ML estimates for possibly hypothetical materials (not simulated directly)

Crystal  Symmetry  Theory  Speed of sound (longitudinal) [km s⁻¹]
MoZnSr₂  I4/mmm  ML-DFT-r2SCAN  3.50
LiMo₃O₄(FO₄)₃  P1̄  ML-r²SCAN+U  3.38